## ZnCuO2 in P4/nmm
ML-r2SCAN meta-GGA results
E_coh: 3.89 eV per atom

## AlHfY in Ima2
ML-r2SCAN meta-GGA results
E_coh: 4.98 eV per atom